Within ML-r2SCAN+U, Cu3Ni4TiO12 (space group Im-3) is found to have a transport spin polarization Pt of 99 %. Within ML-DFT-r2SCAN, FeNi4Se3 (space group P-1) is found to have a transport spin polarization Pt of 32 %. Within ML-DFT-r2SCAN, PdMnRhGa (space group F-43m) is found to have a transport spin polarization Pt of 61 %. Ca7Ga8Ni8Rh (space group P3m1) was studied in ML-DFT-r2SCAN, where its transport spin polarization Pt equals 8 %. Within ML-r2SCAN+U, Sr2CoPdO6 (space group P-1) is found to have a transport spin polarization Pt of -89 %. Within ML-DFT-r2SCAN, La6Eu2In2Ru2Se3 (space group Fmmm) is found to have a transport spin polarization Pt of -19 %. Within ML-DFT-r2SCAN, NiAgSb4 (space group P21/c) is found to have a transport spin polarization Pt of 19 %. Within ML-DFT-r2SCAN, La2Ti2Ni3Ge4C (space group P3m1) is found to have a transport spin polarization Pt of 9 %. Mg3Ni3F8 (space group P6_3/m) was studied in ML-DFT-r2SCAN, where its transport spin polarization Pt equals -54 %. Cu2Pt3Sb9 (space group C2/c) was studied in ML-DFT-r2SCAN, where its transport spin polarization Pt equals 15 %. Within ML-DFT-r2SCAN, Ta2Mn3Ir (space group R-3m) is found to have a transport spin polarization Pt of -1 %. Within ML-DFT-r2SCAN, Ba2Ni6N (space group Fm-3m) is found to have a transport spin polarization Pt of 5 %. Y28Fe3Co3Ge6 (space group C2/m) was studied in ML-DFT-r2SCAN, where its transport spin polarization Pt equals 8 %. K5Ce2F12 (space group C2/m) was studied in ML-r2SCAN+U, where its transport spin polarization Pt equals 99 %. Within ML-DFT-r2SCAN, VCo2AsPd6Pt (space group P4/mmm) is found to have a transport spin polarization Pt of 18 %. Within ML-r2SCAN+U, Ni2PbFe3(PO4)6 (space group R3) is found to have a transport spin polarization Pt of 72 %. Within ML-DFT-r2SCAN, Ni4Co11Zn5 (space group R-3m) is found to have a transport spin polarization Pt of 78 %. Within ML-DFT-r2SCAN, YbNi2Si2 (space group I4/mmm) is found to have a transport spin polarization Pt of 25 %. Fe2IrNi8 (space group C2/m) was studied in ML-DFT-r2SCAN, where its transport spin polarization Pt equals 64 %. NiPt3Cu2 (space group P-4m2) was studied in ML-DFT-r2SCAN, where its transport spin polarization Pt equals 35 %. ScNiRuIn (space group F-43m) was studied in ML-DFT-r2SCAN, where its transport spin polarization Pt equals 13 %. Within ML-r2SCAN+U, PdTiIrO6 (space group P-31c) is found to have a transport spin polarization Pt of -80 %. V4FeCu3 (space group Amm2) was studied in ML-DFT-r2SCAN, where its transport spin polarization Pt equals 4 %. W4O10(VO4) (space group Immm) was studied in ML-r2SCAN+U, where its transport spin polarization Pt equals 81 %. Within ML-r2SCAN+rVV10, Ca7MgSc8Mn2Sb14 (space group R-3m) is found to have a transport spin polarization Pt of -3 %. La2Co2Cu15 (space group R-3m) was studied in ML-DFT-r2SCAN, where its transport spin polarization Pt equals 26 %. Hf2Ti3Ir (space group P6_3/mmc) was studied in ML-DFT-r2SCAN, where its transport spin polarization Pt equals 6 %. Within ML-DFT-r2SCAN, Zr20Fe4Co3Cu6 (space group Pmmm) is found to have a transport spin polarization Pt of 5 %. YCu3Pd4O12 (space group Im-3) was studied in ML-r2SCAN+U, where its transport spin polarization Pt equals 36 %. Y13Fe10GeAs12 (space group P21/m) was studied in ML-DFT-r2SCAN, where its transport spin polarization Pt equals 16 %. Within ML-DFT-r2SCAN, Co2EuIrO6 (space group R-3) is found to have a transport spin polarization Pt of 100 %. NiCuB2 (space group Pmn21) was studied in ML-DFT-r2SCAN, where its transport spin polarization Pt equals 10 %.